ML estimates for known or invented materials.

Mg14InSb [P-6m2] by ML-r2SCAN → Young's modulus 50 GPa
orthorhombic BaSbO(BO3) [No. 62] by ML-r2SCAN → highest phonon frequency 1374 cm-1